Surrogate-model predictions

surrogate HSE06 predicts that the Sb-on-Si substitution with substitutional Y on the Si site as its nearest neighbour in SiGe, ordered as zinc blende (the real alloy is random) (remark: shallow levels aren't counted) has a E(+1/0) − E_VBM of 0.02 eV.

ML-HSE06 gives Al replacing a Ga atom next to a Ga vacancy in zinc-blende GaAs (remark: shallow levels aren't counted) a distance of the -1/-2 level below the conduction band of 0.9 eV.

ML-estimated HSE06 gives an extra Li atom between lattice sites and the H interstitial side by side in rutile SnO2 in P42/mnm a charge-conserving binding energy for H_i(+1) + Li_i(+1) → H_i–Li_i(+2) of -0.24 eV.

ML-estimated r2SCAN predicts that the Mn interstitial carrying total charge 0 in ZrO2 in P42/nmc (tetragonal) has a diffusion barrier of 1.78 eV.

ML-estimated r2SCAN gives Cr interstitial, q = +1 in CdTe (zinc-blende) a long-range migration barrier of 0.57 eV.

ML-predicted HSE06 gives the C_O-Mg_Ti pair in antiferrodistortive SrTiO3 a binding energy (positive if they attract) (C_O(+6) + Mg_Ti(-2) → C_O–Mg_Ti(+4)) of 1.15 eV.

estimated HSE06 gives Mg occupying one Si site adjacent to an interstitial Fe atom in diamond cubic Si an energy lowering upon pairing, Mg_Si(-2) + Fe_i(+1) → Mg_Si–Fe_i(-1) of 1.33 eV.

ML-predicted HSE06 gives a complex of a lithium atom occupying a gallium site and an extra, interstitial hydrogen atom in InGaZnO4 in P2/m (an ordered alloy) a fixed-charge binding energy (q = +1) of 0.82 eV.

ML-estimated HSE06 gives one C atom in place of a host B atom with substitutional F on the As site as its nearest neighbour in zinc-blende BAs a binding energy for C_B(+1) + F_As(0) → C_B–F_As(+1) of 1.37 eV.

surrogate HSE06 gives the Na_Si substitutional defect immediately neighbouring the C-on-Si substitution in α-quartz SiO2 an energy lowering upon pairing, C_Si(0) + Na_Si(-2) → C_Si–Na_Si(-2) of 1.46 eV.

estimated HSE06 gives As occupying one In site and K at an interstitial site on neighbouring sites in zinc-blende InP in F-43m an equilibrium binding energy at mid-gap of 0.2 eV.

estimated HSE06 gives the Sc_Si-O_i complex in 4H-SiC (remark: shallow levels aren't counted) a transition level above valence band (0/-1) of 1.07 eV.

ML-predicted HSE06 gives mobile interstitial Ta carrying total charge +3 in θ-Al2O3 a long-range migration barrier of 1.7 eV.

ML-predicted HSE06 gives In on Ga's site next to Ti on Ga's site in zinc-blende GaP in F-43m an equilibrium binding energy at the valence band's top of 0.07 eV.

surrogate DFT (r2SCAN) predicts that vanadium migration by the interstitial mechanism in GeO2 in P42/mnm (rutile, charge +3) has a migration barrier of 1.21 eV.

surrogate HSE06 predicts that a complex of interstitial carbon and an extra, interstitial oxygen atom in Ge-I (remark: shallow levels aren't counted) has a transition level below conduction band (+1/0) of 0.65 eV.

ML-predicted HSE06 predicts that a complex of N on the O sublattice and the S_O substitutional defect at nearest-neighbour separation in litharge-type SnO has a binding energy (Fermi level at the valence band's top) of 0.45 eV.

ML-estimated r2SCAN predicts that N(O) diffusing via V(O) in the +1 charge state in HfO2 in Pca21 (polar orthorhombic) has a migration barrier of 1.23 eV.

ML-predicted HSE06 predicts that the F_i defect directly beside the Mo_Zn substitutional defect in cubic ZnS has a binding energy with pair and constituents neutral of 2.1 eV.

ML-predicted HSE06 gives interstitial O immediately neighbouring Ga at a site normally held by N in c-BN a charge-conserving binding energy for Ga_N(+2) + O_i(0) → Ga_N–O_i(+2) of 2.69 eV.

ML-estimated HSE06 gives C occupying one N site directly beside a single As atom replacing Al in wurtzite AlN a Fermi-level-dependent binding energy at the conduction band's bottom of -0.24 eV.

ML-HSE06 predicts that the Zr_In-Fe_i complex in bixbyite In2O3 (remark: shallow levels aren't counted) has a +3/+2 ionization level above the VBM of 1.56 eV.

surrogate r2SCAN predicts that the interstitial Ge atom in the -2 charge state in Y2O3 (bixbyite) has a diffusion barrier of 1.35 eV.

ML-predicted r2SCAN predicts that Be migration by the interstitial mechanism in InGaAs2 in P-4m2 (ordered zinc-blende, charge 0) has an energy barrier for diffusion (excluding formation) of 0.8 eV.